Task: estimate the ML-r2SCAN meta-GGA result for Ca2ScTaSiO8 in Pm (at 300 K).
Answer: lattice thermal conductivity κl in the absence of isotopic disorder 3.04 W m⁻¹ K⁻¹